Output of a DFT surrogate for materials that may not exist (not calculations):

With ML-r2SCAN with HSE06's shift, we obtain for amorphous Ge20Sb26Sn54 (remark: a learned potential made the glass; this method failed a lab check) an estimated Tauc bandgap Eg of 0.27 eV.
Calculations on amorphous Zr49Al29Hf22 oxide with ML-r2SCAN with HSE06's shift (remark: a learned potential made the glass; this method failed a lab check) yield an estimated Tauc bandgap Eg of 5.29 eV.
With ML-r2SCAN with HSE06's shift, we obtain for amorphous Nb-doped Ta2O5 (7 cation % Nb) (remark: a learned potential made the glass; this method failed a lab check) an estimated Tauc bandgap Eg of 4.56 eV.
Calculations on a-AlSiON (21.1 at.% Al, 18.7 at.% Si, 42.1 at.% O and 18 at.% N) with ML-r2SCAN with HSE06's shift (remark: a learned potential made the glass; this method failed a lab check) yield an estimated Tauc bandgap Eg of 5.34 eV.
Calculations on a-La-Zr-Te-As (24 at.% Zr, 17 at.% Te and 11 at.% As, balance La) with ML-r2SCAN with HSE06's shift (remark: a learned potential made the glass; this method failed a lab check) yield an estimated Tauc bandgap Eg of 2.37 eV.
Calculations on amorphous calcium aluminum silicon oxide (Al/(Ca+Al+Si) = 0.39, Si/(Ca+Al+Si) = 0.15) with ML-r2SCAN with HSE06's shift (remark: a learned potential made the glass; this method failed a lab check) yield an estimated Tauc bandgap Eg of 5.58 eV.
Calculations on a-YPON (20.5 at.% Y, 14.8 at.% P, 58.2 at.% O and 6.5 at.% N) with ML-r2SCAN with HSE06's shift (remark: a learned potential made the glass; this method failed a lab check) yield an estimated Tauc bandgap Eg of 5.55 eV.
With ML-r2SCAN with HSE06's shift, we obtain for a-HfBaON (30.7 at.% Hf, 13.2 at.% Ba, 19.1 at.% O and 37 at.% N) (remark: a learned potential made the glass; this method failed a lab check) an estimated Tauc bandgap Eg of 2.88 eV.
Calculations on a-Te-In-Sb-Ge (12 at.% In, 10 at.% Sb and 7 at.% Ge, balance Te) with ML-r2SCAN with HSE06's shift (remark: a learned potential made the glass; this method failed a lab check) yield an estimated Tauc bandgap Eg of 0.63 eV.
With ML-r2SCAN with HSE06's shift, we obtain for amorphous tantalum silicon germanium oxide (Si/(Ta+Si+Ge) = 0.41, Ge/(Ta+Si+Ge) = 0.06) (remark: a learned potential made the glass; this method failed a lab check) an estimated Tauc bandgap Eg of 5.05 eV.
With ML-r2SCAN with HSE06's shift, we obtain for amorphous Zn37W23Sn21Si19 oxide (remark: a learned potential made the glass; this method failed a lab check) an estimated Tauc bandgap Eg of 4.01 eV.
With ML-r2SCAN with HSE06's shift, we obtain for amorphous Si30Ge11Sb13S46 (remark: a learned potential made the glass; this method failed a lab check) an estimated Tauc bandgap Eg of 1.36 eV.